Estimates for ideal, clean interfaces

crystal	method	remark	work of separation [J/m²]
cubic ZnS(111)B on a CaMg2Bi2(0001) substrate	estimated r²SCAN+rVV10	-	1.1
Cu(111) on a Cu2CdGeTe4(001) substrate	estimated r²SCAN+rVV10	this method failed a lab check: work of separation	1.3